Properties predicted by machine learning (not simulated directly).

We ran ML-r²SCAN+rVV10 on tetragonal LiAgHg2CdTe4(0 0 1) (P-42m, no. 111) and found that its E_surf is 0.25 J m⁻². When Ni9GeAs2 (P4/mmm) is calculated with ML-HSE, the estimated bandgap is 0.00 eV.